Estimates, from a fitted model

For each compound: ML-estimated bulk modulus B [GPa]; ML-estimated volume per atom V₀ [Å³]; ML-estimated Debye temperature [K]
Ta4.85P0.15N6 = 295, 11.1, 480
NaP(CO3)2 = 32.2, 12.1, 379
AlBRh [P-62m, No. 189] = 198, 11.3, 516
GeInS4 = 25.6, 25, 227
C2S2 = 4.15, 24, 137
DyMoPd3 = 157, 16.7, 262
Mo2Ta = 256, 16.6, 356
RbPd0.4Pb1.6Br5 = 14.8, 33, 116
P4Pt5 [P63mc] = 188, 15.7, 228
Be3Sb1.99Te0.01 = 67, 17.3, 333
GaCuRu = 171, 13.3, 333
SnCaAs2 = 47.4, 27, 225
CoOs2 = 333, 13.1, 447
Ta2CdF12 = 26.3, 14.1, 228
Ni2Mo3C0.68N0.32 = 331, 12.1, 501
GdAs0.99P0.01 = 80, 25, 285
Ba0.95Sr0.05SO4 = 57, 14.3, 309
P2S3 = 13.7, 23, 226
IrGaCe = 114, 19.8, 197
MnNiP = 131, 12.0, 413
Cr2BeTe4 = 51, 24, 229
FeEr2Te4 = 43.7, 29, 183
Zr2.86N3.25O0.75 = 220, 11.6, 557
Mo3Li2N [P4_132, No. 213] = 178, 12.9, 400